Machine-learning estimates for real and hypothetical materials (not calculations).

When TlSrSe2 (Pmmn) is calculated with ML-r2SCAN+rVV10, the modulus of rigidity (G) is 17.8 GPa.
When Bi3LaSr3 (R3c, #161) is calculated with ML-HSE06 hybrid DFT, the estimated VBM–CBM gap is 0.91 eV.
When amorphous Y0.68B0.18Si0.14O1.57 is calculated with ML-r2SCAN meta-GGA (remark: a learned potential made the glass), the low-frequency dielectric constant is 14.2.
When Ga2Bi4O9 (P21/c, #14) is calculated with ML-r2SCAN meta-GGA (remark: without LO-TO splitting), the ω_max(Γ) is 721 cm⁻¹.
We ran ML-HSE06 hybrid DFT on the ScCsBaF6 (11-20) surface (P3m1, #156) (from the bulk band edges) and found that its ionisation energy is 9.73 eV.
When cubic ScAl3(110) on top of orthorhombic Ag2SeO4(001) is calculated with ML-r2SCAN+rVV10 with HSE06 band edges (remark: this method failed a lab check), the n-SBH is 0.02 eV.
We ran ML-r2SCAN with HSE06 band edges on lanthanum at the barium position (La_Ba) in barium molybdate(VI) (I41/a, #88) (remark: further charges may be stable) and found that its (+1/0) thermodynamic transition level above the valence band edge is 4.47 eV.
When Hg2Zn3Se5 (P21) is calculated with ML-HSE06 hybrid DFT, the estimated VBM–CBM gap is 1.29 eV.
When In2Zr (P63/mmc, #194) is calculated with ML-r2SCAN meta-GGA, the electrical resistivity at 300 K is 43.3 uOhm cm.
When D03 LaMg3(111) on top of SiO2(101) [P41212] is calculated with ML-r2SCAN+rVV10 with HSE06 band edges (remark: this method failed a lab check), the n-SBH is 1.91 eV.
When RbKSe (P4/nmm) is calculated with ML-r2SCAN+rVV10, the mean κ_lat at room temperature with no phonon–isotope scattering (r2SCAN phonon BTE) is 1.15 W/(m K).
We ran ML-r2SCAN meta-GGA on Ni6ZnCa3Ge2 (P3m1, #156) and found that its plasma energy is 4.47 eV.
When the Hf2AlSe5 (011) surface (Cmcm, #63) is calculated with ML-r2SCAN meta-GGA, the γ_surf is 0.28 J/m².
We ran ML-r2SCAN+rVV10 on the Zn3SrNa6SiGe2 (20-21) surface (P3m1, #156) and found that its work function is 2.65 eV.
We ran ML-r2SCAN meta-GGA on the (110) surface of LuAg4 (I4/m) and found that its work function is 4.18 eV.
We ran ML-r2SCAN meta-GGA on the (110) surface of K2U2O7 (C2/m) (from the bulk band edges) and found that its ionisation energy is 5.50 eV.